Q: What does ML-r2SCAN give for rhombohedral Mg3ZrN4 (R-3m)?
A: The estimated band gap is 0.03 eV.

Q: What does ML-r2SCAN give for monoclinic NaLi3Mn2Fe2GeN5 (Pm)?
A: The formation energy is -0.44 eV per atom.

Task: estimate the ML-r2SCAN result for K2O (Fm-3m).
Answer: hole mass 7.8 m_e

Task: estimate the ML-r2SCAN result for the (1 1 0) surface of tetragonal Mn3Nb2FeO12 (P42nm).
Answer: ionization potential 6.84 eV

Q: What does ML-r²SCAN with HSE06 band edges give for the point defect H_i in orthorhombic BaAl4O7 (Pmn21) (at the chemical potential limit most favorable to the defect) (remark: further charges may be stable)?
A: The formation energy with Fermi level in mid gap is 0.70 eV.

Task: estimate the ML model of the study of a defect (r²SCAN, against HSE06's band edges) result for Ti on Al's site in GaAlAsP (R3m) (remark: further charges may be stable).
Answer: defect's formation energy in mid-gap, under the growth that favours it 1.92 eV

Task: estimate the ML-r²SCAN with HSE06's shift result for non-crystalline Ba0.55Al0.45O1.225 (remark: a learned potential made the glass; this method failed a lab check).
Answer: estimated Tauc gap 4.69 eV

Q: What does ML-r²SCAN+rVV10 give for amorphous B49Si29Y22 oxide (remark: a learned potential made the glass)?
A: The formation energy is -2.97 eV/atom.